Estimated by a model fitted to DFT

* Pm-3m LaB6(111) on Fm-3m Al(111): estimated r²SCAN+rVV10 W_sep 1.29 J m-2
* LaRh(010)/YB₆(110) stack: estimated r²SCAN+rVV10 W_sep 3.06 J m-2
* SrMoO₄(001)/SiGe(110) stack: estimated r²SCAN+rVV10 W_sep 0.74 J m-2
* LaNi₂(110)/KSmS₂(101̄4) stack: estimated r²SCAN+rVV10 (remark: this method failed a lab check: work of separation) W_sep 1.25 J m-2